Estimated by a model fitted to DFT

P-3m1 Ta2C(01-11) on P4/nmm TaMoN(001)
functional: surrogate r2SCAN+rVV10
work of separation: 2.43 J/m²

BaSiF6(10-10)/CsPbF3(100) stack
functional: surrogate r2SCAN+rVV10
work of separation: 0.38 J/m²

Pt3Si(110)/La2O2Se(0001) stack
functional: surrogate r2SCAN+rVV10
remark: this method failed a lab check: work of separation
work of separation: 1.47 J/m²

Cu(001) deposited on NaCl(110) (rock salt structure)
functional: surrogate r2SCAN+rVV10
remark: this method failed a lab check: a work of adhesion's change between two substrates
work of separation: 0.59 J/m²